compound, space group, case, method, result
Ba3InGa, F222, -, ML-r2SCAN, transverse acoustic velocity 1.42 km/s
MgMn4S5, Pmn21, -, ML-r2SCAN, hole polaron coupling constant (Froehlich alpha) 2.08
NaAlV3O8, I-4c2, "(112) surface, from the bulk band edges", ML-r2SCAN, conduction band minimum below the vacuum level 4.44 eV
Ni9InFe2, P4/mmm, -, ML-r2SCAN, plasmonic FOM (−Re ε/Im ε) at 633 nm 0.49
SrSn3S4, Pm-3m, -, ML-r2SCAN+rVV10, T_vis of a 10 nm film 25.3 %
Sr5Hf10Co9Cu6, P6_3mc, -, ML-r2SCAN, fractional change in magnetic moment per fractional change in volume 2.71
NaYGeO4, Pnma, -, ML-r2SCAN, binding energy of the electron polaron 138 meV
RaMg2P2, P-3m1, -, ML-r2SCAN+rVV10, mean sound speed 3.34 km/s
Co16Bi15Ag, P-1, -, ML-r2SCAN, largest atomic magnetic moment 1.90 Bohr magnetons
Sr3BiS4O14, R-3m, -, ML-r2SCAN, elastic stiffness constant C11 101 GPa
As2O5, C2/m, -, ML-r2SCAN + SOC, linear-in-k valence-band spin-splitting parameter 0.0000 eV Å
LaCuGeSeS2, Cmcm, -, ML-r2SCAN, electron effective mass along c 1.40 m_e
MnAl2Te4, I-4, temperature: 300 K, ML-r2SCAN+rVV10, percentage of lattice thermal conductivity from wave-like tunnelling 1.1
Rb3SbSe4, R3c, -, ML-r2SCAN+rVV10, elastic stiffness constant C12 11 GPa
TbP, F-43m, -, ML-r2SCAN, maximum thickness-shear-mode (TSM) coupling coefficient k² 2.0 %
Mn2PdPt, I4/mmm, -, ML-r2SCAN, volume per atom 14.8 Å³/atom